Predictions of a model fitted to DFT for real and hypothetical materials:

ML-DFT-r2SCAN run on Ca4MgS5 in I4, at 300 K finished: lattice thermal diffusivity = 4.6 mm²/s
ML-DFT-r2SCAN run on GaAs in P6₃mc, no. 186, (112̄0) facet finished: predicted gap at face = 1.00 eV
ML-DFT-r2SCAN run on Cu₂BeSiSe₄ in I4̄2m, no. 121 finished: predicted least direct gap = 1.02 eV
ML-r2SCAN+U and HSE06 run on Sr₃CaNi₂W₂O₁₂ in P1, no. 1 finished: ionic permittivity = 15.9
ML-DFT-r2SCAN run on BaInF₅ in P3m1, no. 156 finished: gap slope with pressure = 46 meV/GPa
ML-DFT-HSE06 run on ZrNBr in Im-3 finished: predicted least direct gap = 2.68 eV
ML-DFT-r2SCAN run on MoCo₃Ni₃ in P6₃/m, no. 176 finished: lead of parallel spins over the best other order = 13 meV per magnetic atom
ML-DFT-r2SCAN run on samsonite (Ag₄MnSb₂S₆) finished: r2SCAN gap without the coupling = 1.47 eV
ML-DFT-HSE06 run on TiSn₂RuO₆ in R3m, no. 160 finished: net moment = 0.001 μB/atom
ML-r2SCAN+U run on K₃Zn₃MnO₈ in R3̄m, no. 166 finished: lead of parallel spins over the best other order = -1 meV per magnetic atom
ML-DFT-r2SCAN run on Gd7Mg3Be14B14Pd7Ru7 in C2 finished: elastic constant (C33) = 274 GPa
ML-DFT-r2SCAN run on MgY2Te4 in Fd-3m finished: vibrational free energy (200 K) = -12.7 meV/atom